formula  space group  functional  solar absorptivity of the opaque material [%]
Hf4InC2Au  P-6m2  ML-DFT-r2SCAN  46.0
ScNb5Cu3  P4/nmm  ML-DFT-r2SCAN  36.9
Rh2Zn5Ga  Pbam  ML-DFT-r2SCAN  36.5
Ag3Ga2Cu  Cmmm  ML-DFT-r2SCAN  18.7
YCu2  Fd-3m  ML-DFT-r2SCAN  35.2
ordered Ni3In0.2Al0.8  P4/mmm  ML-DFT-r2SCAN  33.8
Ag12Pt3Ga  P4/mmm  ML-DFT-r2SCAN  25.4
TiRh3Ga2  Cmmm  ML-DFT-r2SCAN  48.2
AuIr2Te4  P-42m  ML-r²SCAN+rVV10  56.0
Ta4Sc2V5  P-1  ML-DFT-r2SCAN  38.8
La3Rh2  P4/mbm  ML-DFT-r2SCAN  39.6
MgPt5Si  P4/mmm  ML-DFT-r2SCAN  36.7